{"compound": "B-ended aluminium diboride-type NbB2(0001)–Ir(111) interface", "method": "ML-r²SCAN+rVV10", "remark": "this method failed a lab check", "interface separation energy [J m-2]": 4.31}
{"compound": "CaSnO3/NaSbO3 heterostructure grown on SrTiO3(001)", "method": "an ML model of a dielectric-dependent hybrid with spin–orbit coupling", "remark": "this method failed a lab check", "Ec(NaSbO3) - Ec(CaSnO3) [eV]": -1.99}